# Estimates from a network trained on simulations for materials that may not exist (not first-principles results)

We ran ML-r2SCAN with HSE06 band edges on manganese replacing barium (Mn$_\text{Ba}$) in Ba$_{3}$GaSb$_{3}$ (No. 176) (remark: further charges may be stable) and found that its transition level above valence band (+1/0) is 0.1 eV.